Estimates, from a fitted model

Columns: ML-estimated thermal conductivity [W/(m K)]; ML-estimated average volume per atom [Å³]; ML-estimated formation enthalpy per atom [eV/atom]; ML-estimated highest zone-centre phonon frequency [cm-1]
SiC0.9Sb0.1: 74, 11.48, -0.25, 880
Cs2P2PtSe6: 0.68, 31.1, -0.70, 480
Br4Cs2Ge: 0.363, 39.3, -1.5, 190
Ti4O5Cl2: 3.86, 14.15, -2.9, 690
Sc0.92Gd0.08BO3: 10.7, 10.44, -3.4, 1300
La3Al5O12 garnet: 8.3, 11.90, -3.6, 860
Nd0.02Yb0.98VO4: 4.18, 12.98, -3.1, 910
FeBrO (No. 59): 7.1, 18.33, -1.3, 610
AgS3As2: 0.74, 21.9, -0.18, 390
Cs5Sr2Br9: 0.68, 42.4, -2.3, 140
RuSb3 (Pnma): 3.87, 23.4, -0.22, 250
CsZnF3: 2.01, 17.15, -2.9, 410
Cu2BaS3: 3.84, 20.5, -1.0, 370
Rb2Mn2PdS6: 1.43, 24.6, -0.9, 430
Nb2PdS6: 13.0, 18.96, -0.9, 440
BaGe0.05As1.95Fe2: 2.37, 20.4, -0.62, 270